# Predictions of a model fitted to DFT for materials that may not exist (not first-principles results)

We ran ML-HSE06 on Gd2USnO8 (space group Pmm2) and found that its predicted Eg is 3.06 eV.